Surrogate-model predictions

We ran estimated DFT-HSE06 on the (Cu_Si + Zr_Si) complex in low quartz (silicon dioxide) (remark: shallow levels aren't counted) and found that its ε(−/0) − Ev is 1.56 eV.

When Mo on Ga's site next to a vacancy of P in zinc-blende GaP (space group F-43m) is calculated with estimated DFT-HSE06 (remark: shallow levels aren't counted), the ε(−/0) − Ev is 1.16 eV.

We ran ML-DFT-HSE06 on the (Al_Mg + Ti_Mg) complex in magnesia (space group Fm-3m, cubic) (remark: shallow levels aren't counted) and found that its ε(2+/3+) − Ev is 2.74 eV.

We ran ML-predicted DFT-HSE06 on interstitial N next to interstitial Na in bixbyite In2O3 (space group Ia-3) (remark: shallow levels aren't counted) and found that its ε(+/2+) − Ev is 1.62 eV.

When Al on Ga's site next to Cu on Ga's site in wurtzite GaN (space group P63mc) is calculated with ML-estimated DFT-HSE06 (remark: shallow levels aren't counted), the ε(−/0) − Ev is 0.71 eV.

When Sn on Al's site next to Zr on Al's site in wurtzite AlN (space group P63mc) is calculated with ML-predicted DFT-HSE06 (remark: shallow levels aren't counted), the ε(0/2+) − Ev is 3.65 eV.

We ran surrogate DFT-HSE06 on Br on O's site next to a vacancy of Hf in HfZrO4 (space group Pc) (an ordered alloy) (remark: shallow levels aren't counted) and found that its ε(−/+) − Ev is 1.58 eV.

When Sr on Mo's site next to interstitial Fe in 2H-MoS2 (space group P63/mmc) is calculated with estimated DFT-HSE06 (remark: shallow levels aren't counted), the ε(0/+) − Ev is 0.17 eV.

We ran surrogate DFT-HSE06 on the (Cd_Hf + Ta_Hf) complex in hafnium dioxide (space group Pca21, orthorhombic) (remark: shallow levels aren't counted) and found that its ε(6−/5−) − Ev is 5.85 eV.

When Fe on B's site next to a vacancy of B in cubic BAs (space group F-43m) is calculated with ML-DFT-HSE06 (remark: shallow levels aren't counted), the ε(0/+) − Ev is 0.27 eV.

We ran ML-estimated DFT-HSE06 on Sb on La's site next to interstitial Co in hexagonal La2O3 (space group P-3m1) (remark: shallow levels aren't counted) and found that its ε(−/+) − Ev is 3.94 eV.

When the (Be_Si + Cl_i) complex in 3C-carborundum is calculated with ML-predicted DFT-HSE06 (remark: shallow levels aren't counted), the ε(−/0) − Ev is 0.87 eV.

When the (Li_Al + P_O) complex in α-aluminium oxide is calculated with ML-predicted DFT-HSE06 (remark: shallow levels aren't counted), the ε(3+/4+) − Ev is 1.04 eV.

We ran ML-DFT-HSE06 on F on Si's site next to interstitial C in diamond cubic Si (space group Fd-3m) (remark: shallow levels aren't counted) and found that its ε(0/+) − Ev is 0.83 eV.

When the (Na_Ga + H_i) complex in beta-gallia is calculated with estimated DFT-HSE06 (remark: shallow levels aren't counted), the ε(−/0) − Ev is 1.08 eV.

When the (Mg_Ga + Nb_Ga) complex in ZB gallium(III) arsenide is calculated with ML-DFT-HSE06 (remark: shallow levels aren't counted), the ε(0/+) − Ev is 0.67 eV.

We ran ML-predicted DFT-HSE06 on the (Al_Ca + v_F) complex in fluorite calcium difluoride (remark: shallow levels aren't counted) and found that its ε(+/2+) − Ev is 7.04 eV.

We ran ML-DFT-HSE06 on interstitial Co next to interstitial Cr in InGaZnO4 (space group P2/m) (an ordered alloy) (remark: shallow levels aren't counted) and found that its ε(+/2+) − Ev is 2.31 eV.

When the (As_Zr + F_i) complex in monoclinic zirconium oxide (space group P21/c, monoclinic) is calculated with ML-predicted DFT-HSE06 (remark: shallow levels aren't counted), the ε(+/2+) − Ev is 0.35 eV.

When the (Ti_Zn + Y_Zn) complex in zinc-blende ZnS is calculated with ML-DFT-HSE06 (remark: shallow levels aren't counted), the ε(2+/3+) − Ev is 0.93 eV.

When the (W_Cu + Fe_i) complex in cuprite (dicopper oxide) is calculated with surrogate DFT-HSE06 (remark: shallow levels aren't counted), the ε(+/2+) − Ev is 0.51 eV.

When the (Si_Y + Mn_i) complex in cubic yttrium(III) oxide (space group Ia-3, cubic) is calculated with ML-predicted DFT-HSE06 (remark: shallow levels aren't counted), the ε(0/+) − Ev is 4.35 eV.

When a pair made of F incorporated on the O sublattice and interstitial vanadium in rutile germanium oxide is calculated with surrogate DFT-HSE06 (remark: shallow levels aren't counted), the ε(0/+) − Ev is 3.53 eV.

When the (Si_In + N_i) complex in CuAu-I ordered InGaAs2 (space group P-4m2, tetragonal) (modeled as an ordered alloy) is calculated with ML-estimated DFT-HSE06 (remark: shallow levels aren't counted), the ε(0/+) − Ev is 0.07 eV.

When the (Te_O + v_Sc) complex in cubic scandium(III) oxide (space group Ia-3, cubic) is calculated with estimated DFT-HSE06 (remark: shallow levels aren't counted), the ε(3−/−) − Ev is 3.23 eV.

When the (Pt_C + H_i) complex in carbon (space group Fd-3m, cubic) is calculated with ML-estimated DFT-HSE06 (remark: shallow levels aren't counted), the ε(−/0) − Ev is 2.92 eV.

We ran ML-estimated DFT-HSE06 on the (As_Si + B_Si) complex in β-trisilicon tetranitride (space group P63/m, hexagonal) (remark: shallow levels aren't counted) and found that its ε(0/+) − Ev is 0.23 eV.

We ran ML-estimated DFT-HSE06 on B on Sr's site next to Ga on Sr's site in tetragonal SrTiO3 (space group I4/mcm) (remark: shallow levels aren't counted) and found that its ε(−/0) − Ev is 3.18 eV.

We ran ML-predicted DFT-HSE06 on the (Ga_O + Y_Ti) complex in anatase titania (remark: shallow levels aren't counted) and found that its ε(2−/−) − Ev is 3.18 eV.

We ran estimated DFT-HSE06 on the (Se_Te + v_Cd) complex in zinc-blende cadmium(II) telluride (space group F-43m, cubic) (remark: shallow levels aren't counted) and found that its ε(2−/0) − Ev is 0.6 eV.

When Mo on B's site next to O on N's site in h-BN (space group P63/mmc) is calculated with ML-DFT-HSE06 (remark: shallow levels aren't counted), the ε(+/2+) − Ev is 1.5 eV.